Surrogate-model predictions

[estimated r²SCAN+rVV10] C15 ScNi2 (110) grown on rhombohedral SrCN2 (01-12) (remark: this method failed a lab check: work of separation): separation work = 1.45 J m⁻²
[estimated r²SCAN+rVV10] Ca (001)–LiNbO3 (11−20) (lithium niobate type) interface (remark: this method failed a lab check: a work of adhesion's change between two substrates): ideal work of separation (W_sep) = 1.72 J m⁻²
[estimated r²SCAN+rVV10] monoclinic NdSe2 (100) grown on rock-salt MgO (100): separation work = 0.48 J m⁻²
[estimated r²SCAN+rVV10] Im-3m Fe(100) on Pm-3m BaNbO3(100): separation work = 3.8 J m⁻²
[estimated r²SCAN+rVV10] cubic Laves phase PrPt2 (110) grown on tetragonal TiAl3 (112): separation work = 3.32 J m⁻²
[estimated r²SCAN+rVV10] fcc Cu (110) grown on orthorhombic SiS2 (100) (remark: this method failed a lab check: work of separation): separation work = 0.46 J m⁻²
[estimated r²SCAN+rVV10] cubic Mo3Si (110) grown on hexagonal Tc (0001): separation work = 5.08 J m⁻²
[estimated r²SCAN+rVV10] cubic VH2 (110) grown on hexagonal BeO (11-20) (remark: this method failed a lab check: work of separation): separation work = 0.6 J m⁻²
[estimated r²SCAN+rVV10] TiAl(101) on Ti-ended Ti2GaC(0001) (211 MAX structure) (remark: this method has passed no lab check, and failed one on pairs that react): ideal work of separation (W_sep) = 4.03 J m⁻²
[estimated r²SCAN+rVV10] orthorhombic Pd3Te2 (021) grown on rhombohedral KHoS2 (0001) (remark: this method failed a lab check: work of separation): separation work = 0.41 J m⁻²
[estimated r²SCAN+rVV10] cubic Rb2O (100) grown on trigonal BaMg2Sb2 (10-11): separation work = 0.28 J m⁻²
[estimated r²SCAN+rVV10] Im-3m Cr(100) on Pm-3m ZrRu(111): separation work = 3.73 J m⁻²